These calculated values have been blurred a little, so none is exact

SiC [P63mc], S migration by the interstitial mechanism, 4H, charge +2, unpaired electrons: 2 / approximate r2SCAN (remark: The search reached its limit of time before it had tried every likely hop, so a lower path is likelier than usual; In r2SCAN, with 0 unpaired electrons, a form that isn't compact lies up to 1.0 eV below the one that the barrier counts from; In r2SCAN, in the spin of this record, a form with the displaced host atom further from the guest, or the host further rearranged, lies up to 0.4 eV below the lowest compact form; If the spin changes on the way, to 0 unpaired electrons, the barrier in r2SCAN could be as low as 2.37 eV; If the spin changes on the way, to 0 unpaired electrons, the barrier in HSE06 could be as low as 2.30 eV) / migration energy for two-dimensional diffusion in the (0 0 1) plane 2.75 eV
ZnTe [F-43m], Cu migration by the interstitial mechanism, zinc-blende, charge +1 / approximate r2SCAN / 3D migration barrier 0.1 eV
zinc oxide, diffusion of the Ga_{Zn}-Vac_{Zn} complex, q=-1 / approximate r2SCAN / migration energy for two-dimensional diffusion in the (0 0 1) plane 2.05 eV
tetragonal ordered In0.5Ga0.5As [No. 115], interstitial Zr (Zr_{i}) diffusion, ordered zinc-blende, q=+2 / approximate r2SCAN / migration energy for two-dimensional diffusion in the (0 0 1) plane 0.91 eV
BN [F-43m], Ge migration by the interstitial mechanism, zinc-blende, charge 0 / approximate r2SCAN / 3D migration barrier 5.49 eV
cubic yttrium oxide [No. 206], diffusion of the C_{O}-Vac_{O} complex, bixbyite, q=0 / approximate HSE06 / 3D migration barrier 3.16 eV
gallium nitride, diffusion of the Ge_{Ga}-Vac_{Ga} complex, q=-2 / approximate HSE06 / migration energy for two-dimensional diffusion in the (0 0 1) plane 2.61 eV
cubic titanium carbide [No. 225], interstitial O (O_{i}) diffusion, rock-salt / approximate r2SCAN / 3D migration barrier 4.45 eV
zinc selenide, diffusion of the Li_{Zn}-Vac_{Zn} complex, q=-3 / approximate HSE06 (remark: The guest and the vacancy have formal charges of one sign, so they may repel, and be kept together only by the definition) / 3D migration barrier 1.36 eV
monoclinic hafnium oxide [No. 14], interstitial B (B_{i}) diffusion, monoclinic, q=+3 / approximate HSE06 / [0 0 1] migration barrier 0.88 eV
Ru [P63/mmc], Ta migration by the vacancy mechanism, hcp, on Ru's site, paired with a vacancy of Ru / approximate r2SCAN / 3D migration barrier 2.76 eV
cubic cuprous oxide [No. 224], interstitial Ag (Ag_{i}) diffusion, cuprite, q=0, unpaired electrons: 1 / approximate r2SCAN (remark: The search reached its limit of time before it had tried every likely hop, so a lower path is likelier than usual; The lowest form's or the saddle's largest moves, in the smaller cell and then in HSE06, add up to over 0.8 Å, so HSE06's value is less sure) / 3D migration barrier 0.25 eV